These calculated values have been blurred a little, so none is exact.

For reference, the approximate DFT-r2SCAN energy relative to the main interface site (as an interstitial, in the interface) for O as an interstitial at the interface of GaAs on Ge(110) (1.46×10¹⁴ per cm²) is about 0.02 eV.
The approximate DFT-r2SCAN result for the free energy of segregation to grain boundaries of Ge in hcp Co at 550 K is -0.2 eV.
At the approximate DFT-HSE06 level, the binding energy (positive if they attract) (Fermi level at the conduction band's bottom) for In_Ga-Ti_Ga in monoclinic gallium oxide is 0.1 eV.
In this work, the energy relative to the main interface site (in place of Al, in the interior of Al0.5Ga0.5As) for Sn incorporated on Al or Ga sites at the Al₀.₅Ga₀.₅As/GaAs(001) heterojunction interface (1.56×10¹⁴/cm²) at the approximate DFT-r2SCAN level is about 0.04 eV.
